# Machine-learning estimates for possibly hypothetical materials (not calculations)

Sr2TcF8 [C2/m] / ML-r²SCAN shifted to the HSE06 gap / predicted excess of the optical onset over the energy gap 0.93 eV
K2CdCO4 [I-4] / ML-r²SCAN shifted to the HSE06 gap / predicted excess of the optical onset over the energy gap 0.80 eV
Ba4Ni(CN2)4F2 [P2_1/c] / ML-r²SCAN shifted to the HSE06 gap / predicted excess of the optical onset over the energy gap 0.16 eV
Sr3EuCl8 [I4/mmm] / ML-r²SCAN+rVV10 shifted to the HSE06 gap / predicted excess of the optical onset over the energy gap 0.46 eV
K2LiScBr6 [P2_1/c] / ML-r²SCAN+rVV10 shifted to the HSE06 gap / predicted excess of the optical onset over the energy gap 0.08 eV
Hf2Co2SnTe [P-4m2] / ML-r²SCAN+rVV10 shifted to the HSE06 gap / predicted excess of the optical onset over the energy gap 0.40 eV
UTiTa2O10 [Pbcm] / ML-r²SCAN shifted to the HSE06 gap / predicted excess of the optical onset over the energy gap 0.20 eV
Cs2EuCl4 [I4/mmm] / ML-r²SCAN shifted to the HSE06 gap with spin–orbit coupling / predicted excess of the optical onset over the energy gap 0.18 eV
aluminum fluoride [Pnma] / ML-r²SCAN shifted to the HSE06 gap / predicted excess of the optical onset over the energy gap 0.40 eV
CaLaMgTaO6 [P2_1] / ML-r²SCAN+U shifted to the HSE06 gap / predicted excess of the optical onset over the energy gap 0.11 eV
SrWO2F4 [P2/c] / ML-r²SCAN shifted to the HSE06 gap / predicted excess of the optical onset over the energy gap 0.09 eV
ZnGa2SnN4 [Pc] / ML-r²SCAN shifted to the HSE06 gap / predicted excess of the optical onset over the energy gap 0.03 eV
LaYGa2O6 [Pmn2_1] / ML-r²SCAN+rVV10 shifted to the HSE06 gap / predicted excess of the optical onset over the energy gap 0.22 eV
C16H12N2O4PbS [P-1] / ML-r²SCAN+rVV10 shifted to the HSE06 gap / predicted excess of the optical onset over the energy gap 0.07 eV
Ca5PmBi2I7 [P2/m] / ML-r²SCAN+rVV10 shifted to the HSE06 gap (remark: 4f levels left out) / predicted excess of the optical onset over the energy gap 0.22 eV
U4Sb3AsS16 [P1] / ML-r²SCAN+rVV10 shifted to the HSE06 gap / predicted excess of the optical onset over the energy gap 0.10 eV